{"compound": "Li4Au3I", "space_group": "C2/c", "method": "ML-r²SCAN", "electron density-of-states effective mass [m_e]": 0.84}
{"compound": "Be3K2Se4", "space_group": "P2/c", "method": "ML-r²SCAN", "electron density-of-states effective mass [m_e]": 0.65}
{"compound": "MgLuKO3", "space_group": "Cmcm", "method": "ML-r2SCAN+U", "electron density-of-states effective mass [m_e]": 0.42}
{"compound": "NpY2Na2S6", "space_group": "C2/m", "method": "ML-r2SCAN+rVV10", "electron density-of-states effective mass [m_e]": 7.8}
{"compound": "Tc2CaBaO8", "space_group": "I-4", "method": "ML-r²SCAN", "electron density-of-states effective mass [m_e]": 3.8}
{"compound": "Nb16ScNaO39", "space_group": "Pmmm", "method": "ML-r²SCAN", "electron density-of-states effective mass [m_e]": 2.27}
{"compound": "ScY3S6", "space_group": "R-3", "method": "ML-r²SCAN", "electron density-of-states effective mass [m_e]": 5.2}
{"compound": "CaTl2Br7Cl", "space_group": "C2/m", "method": "ML-r2SCAN+rVV10", "electron density-of-states effective mass [m_e]": 0.49}
{"compound": "ReMgAlO6", "space_group": "P312", "method": "ML-r²SCAN", "electron density-of-states effective mass [m_e]": 2.31}
{"compound": "TlInCl2", "space_group": "P4mm", "method": "ML-r2SCAN+rVV10", "electron density-of-states effective mass [m_e]": 0.70}
{"compound": "H6Si2O", "space_group": "P212121", "method": "ML-r2SCAN+rVV10", "electron density-of-states effective mass [m_e]": 1.85}
{"compound": "SnAl4HfO10", "space_group": "Cmcm", "method": "ML-r²SCAN", "electron density-of-states effective mass [m_e]": 0.47}
{"compound": "Sr3U2O7", "space_group": "Fmm2", "method": "ML-r2SCAN+U", "electron density-of-states effective mass [m_e]": 1.75}
{"compound": "IrLiRb3O4", "space_group": "C2/c", "method": "ML-r²SCAN", "electron density-of-states effective mass [m_e]": 17.2}
{"compound": "TiPdCaSrO6", "space_group": "F-43m", "method": "ML-r²SCAN", "electron density-of-states effective mass [m_e]": 1.96}
{"compound": "RuCo2La2Sr5O14", "space_group": "P1", "method": "ML-r2SCAN+U", "electron density-of-states effective mass [m_e]": 9.2}
{"compound": "InNbBe3Mn2O9", "space_group": "R3", "method": "ML-r2SCAN+U", "electron density-of-states effective mass [m_e]": 6.3}
{"compound": "NiH4P2O4", "space_group": "R-3", "method": "ML-r²SCAN", "electron density-of-states effective mass [m_e]": 14.2}
{"compound": "Na2BiAlSe4", "space_group": "P2/m", "method": "ML-r2SCAN+rVV10", "electron density-of-states effective mass [m_e]": 0.46}
{"compound": "OsNiLaO6", "space_group": "P-31c", "method": "ML-r2SCAN+U", "electron density-of-states effective mass [m_e]": 3.9}
{"compound": "UCa2K2O6", "space_group": "C2/m", "method": "ML-r²SCAN", "electron density-of-states effective mass [m_e]": 36}
{"compound": "VLi3Se2S2", "space_group": "Aea2", "method": "ML-r2SCAN+rVV10", "electron density-of-states effective mass [m_e]": 4.1}
{"compound": "HfGa2F6", "space_group": "P-31m", "method": "ML-r2SCAN+rVV10", "electron density-of-states effective mass [m_e]": 1.61}
{"compound": "PbCsLiCl6", "space_group": "P-31c", "method": "ML-r2SCAN+rVV10", "electron density-of-states effective mass [m_e]": 1.95}
{"compound": "Sr3Cu2B4O10", "space_group": "Ia-3", "method": "ML-r²SCAN", "electron density-of-states effective mass [m_e]": 0.66}
{"compound": "C14H12O4S", "space_group": "Cc", "method": "ML-r2SCAN+rVV10", "electron density-of-states effective mass [m_e]": 7.8}
{"compound": "AgYFr2F6", "space_group": "Fm-3m", "method": "ML-r²SCAN", "electron density-of-states effective mass [m_e]": 0.48}
{"compound": "PtCoLa2O6", "space_group": "P21/c", "method": "ML-r2SCAN+U", "electron density-of-states effective mass [m_e]": 3.5}
{"compound": "Ba5TeO4", "space_group": "P21", "method": "ML-r2SCAN+rVV10", "electron density-of-states effective mass [m_e]": 0.77}
{"compound": "Ru4Fe3Sc3Cs2O22", "space_group": "P21", "method": "ML-r2SCAN+U", "electron density-of-states effective mass [m_e]": 5.6}
{"compound": "CH5MnO4P", "space_group": "Pnma", "method": "ML-r2SCAN+rVV10", "electron density-of-states effective mass [m_e]": 0.71}
{"compound": "CaSiF6·2H2O", "space_group": "P21/c", "method": "ML-r²SCAN", "electron density-of-states effective mass [m_e]": 0.56}